Calculated results with some random noise added

Calculations on a Cd–Ca defect pair (CdGa–CaGa) in wurtzite GaN (P63mc) with approximate hybrid DFT (HSE06) yield an Eb for Ca_{Ga}^0 + Cd_{Ga}^0 → (Ca_{Ga}-Cd_{Ga})^0 (> 0 is attractive) of 0.2 eV. Calculations on a N–N defect pair (NP–NP) in zinc-blende GaP with approximate hybrid DFT (HSE06) yield an Eb for neutral pair from neutral constituents (> 0 is attractive) of -0.62 eV. Calculations on a S–Ge defect pair (SSi–GeSi) in c-Si with approximate hybrid DFT (HSE06) yield a (0/+1) level relative to the valence band maximum of 0.9 eV. With approximate hybrid DFT (HSE06), we obtain for Si on Al's site next to interstitial H in rhombohedral LaAlO3 (R-3c) an Eb for neutral pair from neutral constituents (> 0 is attractive) of 2.74 eV.